* amorphous Al0.45La0.29Si0.26OxNy (N/(N+O) = 0.5): ML-r2SCAN+rVV10 (remark: a learned potential made the glass) elastic modulus (E) 127 GPa